| Formula | Symmetry | Functional | Remark | Result |
|---|---|---|---|---|
| orthorhombic PtGeSe (010)/cubic indium arsenide (100) heterojunction | - | ML-r2SCAN+rVV10 with HSE06 band edges | - | valence band offset (PtGeSe relative to InAs) -0.2 eV |
| amorphous Ga24As17Sb59 (at.%) | - | ML-r2SCAN+D3 | a learned potential made the glass | estimated gap without tail states 1.2 eV |
| amorphous (Y2O3)0.786(HfO2)0.214 | - | ML-r2SCAN with HSE06's shift | a learned potential made the glass; this method failed a lab check | estimated optical band gap E_g from the Tauc plot 5.3 eV |
| Al3Hf/a-HfO2 interface, with 2 interfacial O atoms per nm² | - | ML-DFT (r2SCAN) | a learned potential made the glass; this method failed a lab check | gate electrode EWF 3.6 eV |
| Ag6P4Se10·4H2O | P-1 | ML-DFT (r2SCAN) | - | high-frequency dielectric constant ε_∞ 5.5 |
| In3ScSe6(20-1) slab | P21/m | an ML model of the study of adsorption in HSE06 (starting from r2SCAN's structures) | - | E_ad of H using HSE06 0.5 eV |
| CuAlTe2 | P21/c | ML-r2SCAN and r2SCAN+rVV10 | - | high-frequency dielectric constant ε_∞ 8 |
| FeCu2SiTe4 | I-42m | ML-DFT (r2SCAN) | - | conduction-band effective mass 2.2 m_e |